Estimates, from a fitted model

For each compound: ML-estimated linear thermal expansion coefficient [ppm/K]; ML-estimated tensile modulus [GPa]; ML-estimated enthalpy of formation ΔH_f [eV atom⁻¹]
Mo0.9O0.1, 6.4, 281, -0.20
InBe2AsZn4Se9, 9.1, 66, -0.71
ErAsO4, 5.4, 160, -2.72
I41/amd Tb0.0002Yb0.0028Y0.778Lu0.219VO4, 4.6, 139, -3.19
Bi(BSe2)3, 21.0, 30.6, -0.23
Cmcm Re3Si7, 8.4, 374, -0.28
Ca2MnO3, 12.5, 176, -2.87
In0.1Sc0.9GaO3, 8.0, 224, -3.00
Sm2.11Si2Mg0.89, 11.6, 132, -0.74
Co0.49Zn0.51O, 11.7, 160, -1.54
P-1 BaRe2H2S9, 17.8, 28.8, -0.61
YB2Ru2C, 7.4, 216, -0.50
P63/mmc InAlO3, 6.2, 266, -2.69
AgY(WO4)2, 9.6, 102, -2.39
Yb2Mg8Zn2GePd2, 18.5, 79, -0.46
Mn2N0.65Li0.2052C0.0648, 16.3, 210, -0.32
Pm-3m HoB6, 6.1, 202, -0.44
Pr5Sc3Ge2O16, 8.1, 193, -3.48
La3Si2, 11.2, 78, -0.74
Te2N2O, 21.5, 29.4, 0.17
CuRh, 11.5, 188, 0.03
P4/nmm Nd0.4Ni0.6Zn2Si2, 12.9, 146, -0.37
Al0.02Fe0.98, 11.9, 206, 0.00
NdGeO, 12.1, 110, -2.34